Machine-learning estimates, not calculations

alpha-quartz SiO2, Ag on Si's site next to interstitial K; estimated HSE06; reaction energy gain for Ag_Si(-2) + K_i(+1) → Ag_Si–K_i(-1): 2.94 eV